Surrogate-model predictions

According to estimated r2SCAN+rVV10, a body-centered tetragonal indium(110)/hexagonal Ti2GaC(10-10) junction has a work of separation of 1.7 J/m2. According to estimated r2SCAN+rVV10, a rhombohedral aluminum fluoride (01-12)/tetragonal gold(I) iodide (001) junction has a work of separation of 0.2 J/m2. According to estimated r2SCAN+rVV10, a tetragonal NbPd3(112)/monoclinic ditellurium pentoxide (100) junction (remark: this method failed a lab check: work of separation) has a work of separation of 2.9 J/m2. According to estimated r2SCAN+rVV10, In(101) on C-ended Ti3AlC(111) (antiperovskite structure) (remark: this method has passed no lab check, and failed one on pairs that react) has a work of separation of 2.11 J/m2. At the estimated r2SCAN+rVV10 level, a bcc sodium(100)/tetragonal AlInP2(112) [zincblende (110)] junction (remark: this method failed a lab check: work of separation) shows a work of separation of 1.02 J/m2. According to estimated r2SCAN+rVV10, Fd-3m Si(111) on Fm-3m NaI(100) has a work of separation of 0.55 J/m2. According to estimated r2SCAN+rVV10, Cmcm NiB(110) on Fm-3m Al(111) has a work of separation of 3.09 J/m2. According to estimated r2SCAN+rVV10, a nickel(111)/titanium carbide (110) stack (remark: this method has passed no lab check, and failed one on pairs that react) has a work of separation of 4.84 J/m2. According to estimated r2SCAN+rVV10, a trigonal Zr5Te6(11-20)/tetragonal Zr3GeO8(001) junction (remark: this method failed a lab check: work of separation) has a work of separation of 1.88 J/m2. At the estimated r2SCAN+rVV10 level, Fm-3m Ac(111) on P-4m2 AlGaAs2(001) [zincblende (100)] (remark: this method failed a lab check: work of separation) shows a work of separation of 1.87 J/m2. At the estimated r2SCAN+rVV10 level, a hexagonal ruthenium(10-11)/monoclinic tantalum triselenide (001) junction shows a work of separation of 2.39 J/m2. At the estimated r2SCAN+rVV10 level, a cobalt(0001)/Sr-ended strontium zirconate (101) stack (remark: this method failed a lab check: a work of adhesion's change between two substrates) shows a work of separation of 1.38 J/m2. According to estimated r2SCAN+rVV10, a cubic cobalt monosilicide (110)/cubic potassium chloride (100) junction (remark: this method failed a lab check: work of separation) has a work of separation of 0.32 J/m2. According to estimated r2SCAN+rVV10, a cubic hafnium carbide (100)/L12 VIr3(100) junction has a work of separation of 4.04 J/m2. According to estimated r2SCAN+rVV10, an orthorhombic Ru5Si3(010)/L12 VIr3(100) junction has a work of separation of 5.6 J/m2. According to estimated r2SCAN+rVV10, an iron(110)/polar orthorhombic hafnia-structured zirconia(210) stack (remark: this method failed a lab check: a work of adhesion's change between two substrates) has a work of separation of 1.41 J/m2.